Estimates, from a fitted model

Columns: ML-estimated thermal conductivity [W/(m K)]; ML-estimated temperature of fusion [kelvin]; ML-estimated average atomic volume [Å³ per atom]
Y2O6Se: 4.0, 1800, 12.53
Fe4NdO12: 3.4, 1200, 12.03
SiAg2S3: 0.27, 1000, 21.0
Ho1.97Zn0.03O3: 6.9, 2600, 14.73
Cu2.18Ni0.82P2O8: 3.3, 1300, 10.73
BaSr2Sb2: 1.9, 1600, 41.3
As2NiEu: 7.6, 1400, 20.2
IrNiLu2O6: 3.8, 1800, 11.14